Estimated by a model fitted to DFT

Formula & Case & Theory & Result \\
\hline
α-quartz SiO2 & Be on Si's site next to interstitial Si & estimated HSE06 & fixed-charge binding energy (q = +2) 4.61 eV \\
monoclinic HfO2 & Ag on Hf's site next to interstitial Cu & ML-estimated HSE06 & binding energy (positive if they attract) (Ag_Hf(-1) + Cu_i(+2) → Ag_Hf–Cu_i(+1)) 1.29 eV \\